Machine-learning estimates, not calculations

SiC (F-43m), Ta migration by the interstitial mechanism, 3C, charge 0 | ML-predicted r²SCAN | migration barrier 1.62 eV